Estimated by a model fitted to DFT

compound & theory & remark & result \\
\hline
film of Im-3m Mo (100) on Pm-3m TmMg (110) & ML-estimated r2SCAN+rVV10 & - & separation work 3.46 J m-2 \\
film of P63/mmc ZrNi3 (10-10) on I4/mcm CoSn2 (100) & ML-estimated r2SCAN+rVV10 & - & separation work 2.66 J m-2 \\
film of Cmcm HfSi2 (021) on P63/mcm Hf5Ge3 (10-10) & ML-estimated r2SCAN+rVV10 & - & separation work 3.46 J m-2 \\
film of P63/mcm Zr5Si3 (10-10) on I-42d ZnSiAs2 (110) & ML-estimated r2SCAN+rVV10 & this method failed a lab check: work of separation & separation work 2.71 J m-2 \\
Pm-3m Pd3Sn(100) on P6/mmm YSi2(10-10) & ML-estimated r2SCAN+rVV10 & - & separation work 4.71 J m-2 \\
film of Pm-3m Ni3Si (110) on I41/amd CaCrO4 (101) & ML-estimated r2SCAN+rVV10 & this method failed a lab check: work of separation & separation work 1.6 J m-2 \\
film of R-3m Ti8C5 (0001) on Pm-3m TmTl (111) & ML-estimated r2SCAN+rVV10 & - & separation work 2.93 J m-2 \\
Cmcm TiSi2(010) on Pm-3m VRh3(100) & ML-estimated r2SCAN+rVV10 & - & separation work 4.83 J m-2 \\
C2/m Ni3Sn4(20-1) on P4/mmm MnPd(110) & ML-estimated r2SCAN+rVV10 & - & separation work 2.76 J m-2 \\
film of R-3m B (01-12) on R32 Ga7Te10 (01-12) & ML-estimated r2SCAN+rVV10 & - & separation work 1.67 J m-2 \\
film of I4/mmm NbGa3 (101) on Im-3m Ir3Ge7 (110) & ML-estimated r2SCAN+rVV10 & - & separation work 2.66 J m-2 \\
P4/mmm CuAu(110) on I41/amd TiO2(101) & ML-estimated r2SCAN+rVV10 & this method failed a lab check: work of separation & separation work 0.81 J m-2 \\
film of Pm-3m MgPd (100) on P63mc CdS (11-20) & ML-estimated r2SCAN+rVV10 & this method failed a lab check: work of separation & separation work 1.36 J m-2 \\
film of R-3m CaGa2As2 (10-14) on Pbcm TlF (100) & ML-estimated r2SCAN+rVV10 & - & separation work 0.35 J m-2 \\
film of P-3m1 HfTe2 (0001) on P4/nmm LaSF (001) & ML-estimated r2SCAN+rVV10 & this method failed a lab check: work of separation & separation work 0.28 J m-2 \\
film of P2/c GdTaO4 (001) on P-43m Cu3TaS4 (110) & ML-estimated r2SCAN+rVV10 & - & separation work 0.66 J m-2 \\
film of F-43m VFeSb (110) on R-3m KPrS2 (10-14) & ML-estimated r2SCAN+rVV10 & - & separation work 0.96 J m-2 \\
film of Fm-3m Co (110) on Pm-3m YMg (110) & ML-estimated r2SCAN+rVV10 & - & separation work 3.04 J m-2 \\
I4/mmm In(110) on Cmcm Pd3Te2(110) & ML-estimated r2SCAN+rVV10 & - & separation work 1.81 J m-2 \\
film of P6/mmm VB2 (10-12) on Fd-3m Ti2C (110) & ML-estimated r2SCAN+rVV10 & - & separation work 4.23 J m-2 \\
film of Fm-3m NdS (100) on Fm-3m LaH2 (110) & ML-estimated r2SCAN+rVV10 & - & separation work 0.9 J m-2 \\
film of P4/mmm FePt (001) on Fm-3m BaSe (100) & ML-estimated r2SCAN+rVV10 & this method failed a lab check: work of separation & separation work 1.03 J m-2 \\
film of Pd (111) on ZnF2 (100) & ML-estimated r2SCAN+rVV10 & this method has passed no lab check, and failed one on pairs that react & ideal work of separation (W_sep) 0.57 J m-2 \\
film of I41/amd MoB (001) on I4/mmm Ba2PbO4 (001) & ML-estimated r2SCAN+rVV10 & this method failed a lab check: work of separation & separation work 2.01 J m-2 \\
film of R-3m LiPb (01-12) on P6/mmm NbAu2 (10-11) & ML-estimated r2SCAN+rVV10 & - & separation work 1.98 J m-2 \\
film of Cmcm ScSi (010) on Pm-3m ThTe (110) & ML-estimated r2SCAN+rVV10 & - & separation work 1.95 J m-2 \\
film of I4/mmm Ba2ZrS4 (110) on I4/mmm Ba2ZnN2 (110) & ML-estimated r2SCAN+rVV10 & - & separation work 0.81 J m-2 \\
Fm-3m Ni(111) on P4/mmm MnPt(101) & ML-estimated r2SCAN+rVV10 & - & separation work 3.92 J m-2 \\
film of R-3m Bi (0001) on Im-3m Fe (110) & ML-estimated r2SCAN+rVV10 & - & separation work 1.72 J m-2 \\
film of Fm-3m NaBr (100) on R-3m Ca2PI (10-14) & ML-estimated r2SCAN+rVV10 & - & separation work 0.27 J m-2 \\
Pn-3m SiC2N4(100) on Fm-3m Rb2PtCl6(110) & ML-estimated r2SCAN+rVV10 & - & separation work 0.35 J m-2 \\
film of Pnma GeSe (001) on P42/mnm TiO2 (100) & ML-estimated r2SCAN+rVV10 & - & separation work 0.44 J m-2 \\